crystal & symmetry & system & method & remark & (-/0) level relative to the valence band maximum [eV] \\
\hline
beryllium telluride & #186 & substitutional N on the Te site & ML-DD-RSH-CAM & further charges may be stable & 0.10 \\